Estimated by a model fitted to DFT

the hexagonal LaZn5(11-21)/orthorhombic Pd2B(010) interface was studied in ML-estimated r2SCAN+rVV10, where its work of separation equals 2.9 J m-2.
Within ML-estimated r2SCAN+rVV10, R-3m Bi(0001) on Fd-3m PrPt2(100) is found to have a work of separation of 1.6 J m-2.
Within ML-estimated r2SCAN+rVV10, Fm-3m Co2MnSn(111) on Fd-3m MgCu2(111) is found to have a work of separation of 3.4 J m-2.
the orthorhombic PtSi(100)/monoclinic CuAl(001) interface was studied in ML-estimated r2SCAN+rVV10, where its work of separation equals 2.9 J m-2.
the tetragonal Pd4Se(100)/cubic CuBr(110) interface was studied in ML-estimated r2SCAN+rVV10 (remark: this method failed a lab check: work of separation), where its work of separation equals 1.5 J m-2.
Pm-3m MgAg(110) on Pm-3m SrTiO3(110) was studied in ML-estimated r2SCAN+rVV10 (remark: this method failed a lab check: work of separation), where its work of separation equals 1.2 J m-2.
the cubic Co(111)/rhombohedral CaUO4(01-12) interface was studied in ML-estimated r2SCAN+rVV10 (remark: this method failed a lab check: work of separation), where its work of separation equals 1.9 J m-2.
the tetragonal TlSe(100)/orthorhombic Ba2ZnSb2(110) interface was studied in ML-estimated r2SCAN+rVV10, where its work of separation equals 0.9 J m-2.
Within ML-estimated r2SCAN+rVV10, the cubic YbIn(110)/orthorhombic V6Si5(011) interface is found to have a work of separation of 2.3 J m-2.
Within ML-estimated r2SCAN+rVV10, the cubic BaZrO3(110)/cubic FeSi(110) interface is found to have a work of separation of 1.9 J m-2.
the hexagonal Ru(0001)/rhombohedral Ca2Pt3O8(0001) interface was studied in ML-estimated r2SCAN+rVV10 (remark: this method failed a lab check: work of separation), where its work of separation equals 0.8 J m-2.
Within ML-estimated r2SCAN+rVV10, the cubic YH2(111)/hexagonal Sm(0001) interface is found to have a work of separation of 1.8 J m-2.
Within ML-estimated r2SCAN+rVV10, the rhombohedral CdCl2(0001)/monoclinic BiO2(111) interface is found to have a work of separation of 0.3 J m-2.
P63/mmc Cd(10-10) on I-42d AgGaS2(103) was studied in ML-estimated r2SCAN+rVV10 (remark: this method failed a lab check: work of separation), where its work of separation equals 0.9 J m-2.
P63/mmc Ta2AlC(0001) on P42/nmc HfO2(101) was studied in ML-estimated r2SCAN+rVV10 (remark: this method failed a lab check: work of separation), where its work of separation equals 2.2 J m-2.
the hexagonal PdTe(10-10)/cubic NaF(100) interface was studied in ML-estimated r2SCAN+rVV10 (remark: this method failed a lab check: work of separation), where its work of separation equals 0.2 J m-2.